According to ML-hybrid DFT (HSE06), the (100) face of Y2SnS4 [#12] (from the bulk band edges) has an IP of 4.94 eV.
At the ML model of a learned potential level, amorphous Ge28Ta14Se58 shows a volumetric mass density of 4.90 g/cc.
At the ML-r²SCAN+rVV10 level, BeGe2P2 [C2] (at 300 K) shows an isotopically pure κ_ph of 47 W/m·K.
According to ML-r²SCAN+rVV10, Al17.8B11.8Ca6.9Si4.1O59.4 glass (remark: a learned potential made the glass) has an E_form of -3.04 eV per atom.
At the ML-DFT (r2SCAN) level, the (001) surface of V4Au2N [Pbam] shows a surface energy γ of 1.61 J/m².
At the ML-DFT (PBEsol) level, HfSn2O6 [#162] shows a bulk elastic modulus of 199 GPa.
According to ML-r²SCAN+rVV10 with HSE06 band edges, Sb(0001) on AlPO4(10−12) (berlinite structure) has an n-type Schottky barrier of 2.64 eV.
At the ML-r²SCAN+rVV10 level, Sr2HfS4 [#9] shows an electron band mass of 0.74 m_0.
At the ML-r²SCAN+rVV10 level, amorphous Si68Co32 oxynitride with 90% N (remark: a learned potential made the glass) shows a Young's modulus of elasticity of 206 GPa.
According to ML-r²SCAN with HSE06 band edges, a fluorine atom occupying an oxygen lattice site (F_O) in Y2(CO3)3 [#199] (in the growth that favours it most) (remark: further charges may be stable) has an E_form (E_F at midgap) of 1.88 eV.
According to ML-DFT (r2SCAN), a neutral N vacancy in Hf6SiN5 [C2/m] (N-rich) has a defect formation enthalpy ΔH_f of 3.06 eV.
At the ML-HSE06 + SOC level, In0.75Ga0.25As0.5625Sb0.4375/InAs0.625P0.375 on Zn0.6875Cd0.3125Te(110) (remark: this method failed a lab check) shows a VBO (first layer − the second layer) of 0.38 eV.
According to ML-DFT (r2SCAN), the amorphous SiO2/HfO2 interface modified by an oxide layer of 50 at.% Ca and 50 at.% Ra on a cation basis (remark: a learned potential made the glass; this method failed a lab check; the HfO2 is largely crystalline) has a gate threshold voltage shift of -1.051 V.
According to ML-r²SCAN+rVV10, Hf3Ag2Te3AsSe8 [#1] has a predicted E_gap of 0.00 eV.
At the ML-r²SCAN+rVV10 level, the neutral lanthanum vacancy (V_La) in Ba8La7CeBi16 [#6] (La-rich) shows a defect formation enthalpy ΔH_f of 4.20 eV.
According to ML-r²SCAN+rVV10 with HSE06 band edges, monolayer InSe on AuAl2(111) (remark: this method failed a lab check) has an n-type Schottky barrier of 0.19 eV.
According to ML-r²SCAN+rVV10, Fr4TlBr5 [I4] has an effective mass of holes of 2.54 m_0.
At the ML-r²SCAN+rVV10 level, amorphous B59Si31Al10 oxide (remark: a learned potential made the glass) shows an E_form of -2.73 eV per atom.
According to ML-DFT (r2SCAN), Rh and Ti on each other's sites in Ti3B3Pd3Rh20 [P63/mmc] (charge: 0) has a swap energy ΔE_swap for two nearby atoms of 0.72 eV.
At the ML-DFT (r2SCAN) level, the (111) face of CSr2 [#127] shows a surface energy γ of 0.39 J/m².
According to ML-r²SCAN+rVV10, YRh2(110) covered by TiAl3(101) (remark: this method failed a lab check) has a work of separation per unit area of 4.36 J/m².
At the ML-HSE06 + SOC level, MgS0.4375Te0.5625/ZnTe on GaSb(110) (remark: this method failed a lab check) shows a VBO (first layer − the second layer) of -0.97 eV.
At the ML-r²SCAN+rVV10 level, Mg(0001) on Pt2Si(112) (ThH2 structure) (remark: this method failed a lab check) shows an interface separation energy of 2.66 J/m².
According to ML-hybrid DFT (HSE06), Ra4IrO6 [#167] has an optical permittivity ε_opt of 4.53.
According to ML-r²SCAN+rVV10, BaAg5(11-21) covered by PtIn2(111) (remark: this method failed a lab check) has a work of separation per unit area of 1.58 J/m².
According to ML-r²SCAN+D4, HfSe [#129] has an elastic shear modulus of 46.5 GPa.
According to ML-r²SCAN with HSE06 band edges, TiOs on c-BN(110) (remark: this method failed a lab check) has an n-type Schottky barrier of 3.11 eV.
According to ML-r²SCAN with HSE06 band edges, LaCu2 on AlGaN2(10-10) (remark: this method failed a lab check) has an n-type Schottky barrier of 1.97 eV.
At the ML-DFT (r2SCAN) level, Ti on InAlAs2(110) shows a specific interface energy γ_i of -0.73 J/m².
According to ML-r²SCAN+rVV10, the (10-11) face of Ti2TaN3 [#194] has an E_vac − E_F of 3.69 eV.
According to ML-DD-RSH-CAM, Ca36(CPN)(CN2)35 [#42] has a predicted E_gap of 5.44 eV.
At the ML-r²SCAN+rVV10 level, the NbBrS4 homobilayer (remark: this method failed a lab check) shows a separation energy per unit area of 0.257 J/m².